Neither calculated nor measured, every value below is a machine-learned model's estimate of what the named method would find. Some random noise has been added.

Result for an interstitial fluorine atom attached to a vacancy decorated with four Te on adjacent substitutional sites in diamond-cubic germanium, ML-estimated hybrid DFT (HSE06) level, attachment energy (one extra neutral interstitial joining a neutral cluster, positive if bound): about 1.18 eV.
Question: For carbon at an interstitial site added to a vacancy decorated with four Si on adjacent substitutional sites in diamond-cubic Ge (Fd-3m), what is the trap binding energy (last interstitial only, all species neutral, positive if trapped) in ML-estimated hybrid DFT (HSE06)? Answer: 5.41 eV.
In the case of a vacancy whose nearest neighbours include one Se and one B in diamond cubic elemental silicon, the cluster binding energy (isolated neutral vacancy and dopants minus the neutral cluster) from ML-estimated hybrid DFT (HSE06) is 3.7 eV.
Checked the ML-estimated hybrid DFT (HSE06) complex binding energy (energy cost of separating the pair) for neutral pair from neutral constituents for the hydrogen–platinum complex (H_Ge–Pt_Ge) in Ge (germanium) and got about 1.1 eV.
Note on the dopant-decorated vacancy MgAl2V in diamond-cubic Ge: total binding energy (neutral cluster relative to all its separate neutral parts, positive if bound) with ML-estimated hybrid DFT (HSE06) is 2.2 eV.
Property: binding energy (positive if they attract) (between neutral defects); system: the O_Ge–Coᵢ pair in Ge; ML-estimated hybrid DFT (HSE06) value: about 1.9 eV.
[ML-estimated hybrid DFT (HSE06)] The pair binding energy for neutral defects (energy released on pairing) for Br on Si's site next to interstitial N in zinc-blende SiGe (F-43m, an ordered alloy) is 1.5 eV.
We consider the Bi_Si-Ag_i complex in Si, for which the ML-estimated hybrid DFT (HSE06) binding energy of the complex (neutral pair from neutral constituents, energy released on pairing) is -0.1 eV.
The predicted binding energy (positive if they attract) (between neutral defects) for the complex formed by the Hf interstitial and a substitutional Se dopant in Si, using ML-estimated hybrid DFT (HSE06), is about 1.0 eV.
The ML-estimated hybrid DFT (HSE06) data give the neutral-interstitial binding energy for a monovacancy with two Se substituted in its first shell in diamond cubic elemental silicon (Fd3̄m) after capturing an interstitial vanadium atom as 1.78 eV.
